Estimates for ideal, clean interfaces

formula & functional & work of separation per unit area [J m⁻²] \\
\hline
Pm-3m Pd3Sn(100) on P4/nmm PaAs2(001) & ML-estimated r²SCAN+rVV10 & 3.1 \\